Machine-learning estimates for materials that may not exist:

With ML-r2SCAN with hybrid band edges, we obtain for the 4H-SiC/Ti0.9Sm0.1O1.19N0.51 interface (remark: a learned potential made the glass; this method failed a lab check; 4f levels left out) a conduction-edge offset (Ti0.9Sm0.1O1.19N0.51 minus 4H-SiC) of -0.87 eV.
Calculations on La3Ga2Al3 (Cmcm) with ML-r2SCAN yield a bare plasma frequency ωpl of 2.10 eV.
Calculations on ScRhAl (Imma) with ML-r2SCAN, quasi-harmonic to first order yield an αV/3 at 300 K (r2SCAN) of 9.5 ppm/K.
With ML-r2SCAN on a learned potential's paths, we obtain for Ti vacancy (V(Ti)) diffusion in TiCuSn (I4/mmm) (path: the easiest) an E_mig of 1.70 eV.
Calculations on a P-3m1 Co2AlSi2 (11-20) contact to R3m IGZO (11-20) with ML-r2SCAN+rVV10 with HSE06 band edges (remark: this method failed a lab check) yield an n-type Schottky barrier height of -0.01 eV.
Calculations on a Cd-on-Na antisite defect (CdNa) in NaTlCdTe2 (C2/m) (in the growth that favours it most) with ML-r2SCAN+rVV10 with HSE06 band edges (remark: further charges may be stable) yield an E_form (EF at midgap) of 0.39 eV.
Calculations on VN on InGaAs2(001) with ML-r2SCAN yield an interfacial energy σ of 0.87 J/m2.
With ML-r2SCAN, we obtain for GeV2Se4 (C2/m) a bare plasma frequency ωpl of 1.05 eV.